Estimates for ideal, clean interfaces

{"formula": "Nb3Te (100) (Pm-3n) grown on Ca2Si (001) (Pnma)", "xc": "ML-predicted r²SCAN+rVV10", "remark": "this method failed a lab check: work of separation", "ideal work of separation [J/m²]": 1.8}